# Output of a DFT surrogate for known or invented materials (not calculations)

Calculations on Y4Pt5In (Pmm2) with ML-DFT-r2SCAN (remark: probably metallic, and in good metals electrons carry most of the heat) yield a minimum lattice thermal conductivity of 0.527 W/(m K). Calculations on TaMnPt2 (Fm-3m) with ML-DFT-r2SCAN (remark: probably metallic, and in good metals electrons carry most of the heat) yield a minimum lattice thermal conductivity of 0.748 W/(m K). With ML-DFT-r2SCAN, we obtain for MnGa2La6 (P-62m, hexagonal) (remark: probably metallic, and in good metals electrons carry most of the heat) a minimum lattice thermal conductivity of 0.356 W/(m K). With ML-r2SCAN+rVV10, we obtain for Sn10H6Ag2N10O6 (C2/c) a minimum lattice thermal conductivity of 0.675 W/(m K). With ML-DFT-r2SCAN, we obtain for RhIrGe2 (Pmn2_1, orthorhombic) (remark: probably metallic, and in good metals electrons carry most of the heat) a minimum lattice thermal conductivity of 0.86 W/(m K). Calculations on BaGaNbO5 (C2/c, monoclinic) with ML-DFT-r2SCAN yield a minimum lattice thermal conductivity of 1.10 W/(m K). With ML-DFT-r2SCAN, we obtain for BiZn2GaO6 (R3, rhombohedral) a minimum lattice thermal conductivity of 1.35 W/(m K). With ML-DFT-r2SCAN, we obtain for Mg2Ta15Si4W36 (P-1, triclinic) (remark: probably metallic, and in good metals electrons carry most of the heat) a minimum lattice thermal conductivity of 0.89 W/(m K).